Values estimated by a neural network (not first-principles results).

ML-r²SCAN+rVV10 run on amorphous SiO2-Ta2O5-K2O (molar ratio 61.1:29.9:9) (remark: a learned potential made the glass) finished: gravimetric density = 4.73 g cm⁻³
ML-r²SCAN+rVV10 run on amorphous In2O3-Ga2O3-SnO2 (20.2 mol% Ga2O3 and 16.5 mol% SnO2, balance In2O3) (remark: a learned potential made the glass) finished: gravimetric density = 6.56 g cm⁻³
ML-r²SCAN+rVV10 run on amorphous HfO2-La2O3-TiO2-Nb2O5 (molar ratio 78.7:6.6:12:2.7) (remark: a learned potential made the glass) finished: gravimetric density = 8.25 g cm⁻³
ML-r²SCAN+rVV10 run on amorphous Zr nitride (remark: a learned potential made the glass) finished: gravimetric density = 5.67 g cm⁻³
ML-r²SCAN+rVV10 run on amorphous ZrO2-La2O3-Y2O3 (molar ratio 85.7:9.7:4.6) (remark: a learned potential made the glass) finished: gravimetric density = 5.62 g cm⁻³
ML-r²SCAN+rVV10 run on amorphous B2O3-La2O3-BaO (molar ratio 75.7:18.4:5.8) (remark: a learned potential made the glass) finished: gravimetric density = 3.42 g cm⁻³
ML-r2SCAN run on amorphous Si37Fe33Ta17B13 (remark: a learned potential made the glass) finished: gravimetric density = 8.31 g cm⁻³
ML-r²SCAN+rVV10 run on amorphous Al2O3-SiO2-TiO2 (molar ratio 41.8:46.8:11.3) (remark: a learned potential made the glass) finished: gravimetric density = 2.89 g cm⁻³
ML-r²SCAN+rVV10 run on amorphous Si80B15Sr5 oxynitride with 45% N (remark: a learned potential made the glass) finished: gravimetric density = 2.66 g cm⁻³
ML-r2SCAN run on amorphous Fe69Co22B9 (remark: a learned potential made the glass) finished: gravimetric density = 7.76 g cm⁻³
ML-r²SCAN+rVV10 run on amorphous Se78Ge17S5 (remark: a learned potential made the glass) finished: gravimetric density = 4.07 g cm⁻³
ML-r²SCAN+rVV10 run on amorphous Y2O3-PbO-WO3 (molar ratio 48.1:43:8.9) (remark: a learned potential made the glass) finished: gravimetric density = 6.39 g cm⁻³